Values estimated by a neural network for real and hypothetical materials (not calculations)

NaSr2Al(CN2)4 (C2/c) by ML-r²SCAN (remark: without LO-TO splitting) => highest optical phonon frequency at Γ 2231 cm^-1